Estimates from a network trained on simulations for materials that may not exist (not simulated directly)

ML-r2SCAN meta-GGA run on TaNiB in Pmmn, orthorhombic, (0 1 0)-oriented surface finished: surface energy σ = 3.18 J/m2